Machine-learning estimates for materials that may not exist (not first-principles results)

ML-r²SCAN with HSE06 band edges run on ZrRu₂/O-terminated diamond (111) metal-semiconductor junction (remark: this method failed a lab check) finished: Schottky barrier Φ_n = 3.93 eV
ML-r²SCAN with HSE06 band edges run on CrB/InP (001) metal-semiconductor junction (remark: this method failed a lab check) finished: Schottky barrier Φ_n = 0.32 eV
ML-r²SCAN with HSE06 band edges run on CrCo₂Ga/Ge (001) metal-semiconductor junction (remark: this method failed a lab check) finished: Schottky barrier Φ_n = 0.54 eV
ML-r²SCAN with HSE06 band edges run on Zr₂Si/AlAs (001) metal-semiconductor junction (remark: this method failed a lab check) finished: Schottky barrier Φ_n = 0.73 eV